Estimates, from a fitted model

The ML-estimated Debye temperature Θ_D of RbRhSi₂, for what it's worth, is 240 K.

The ML-estimated Debye temperature of Na₆SrSiP₄ is roughly 340 K.

BaCuSb exhibits an ML-estimated Debye temperature θ_D of 260 kelvins.

Panel (b): LuW₂C₂, room-temperature ML-estimated Debye temperature θ_D 270 K.

The ML-estimated Debye temperature of Na2Zn2Ga2Co2O9 (room temperature) is 470 K.

Moreover, Na₂GaPd₃ (#212) has an ML-estimated Debye temperature Θ_D of 204 K.

B11H12S; ML-estimated Debye temperature; 491 kelvin

Note that the room-temperature ML-estimated Debye temperature of YbSb₁₂Ru₄ is 260 K.

BaCd₃In is characterized by a room-temperature ML-estimated Debye temperature of 180 K.

entry: Lu₀.₈₉Sc₀.₁₁MnSi | ML-estimated Debye θ | 351 K

Mn7Nb3; ML-estimated Debye temperature θ_D; 410 kelvins

In ZrCd₂, ML-estimated Debye temperature is 220 kelvin.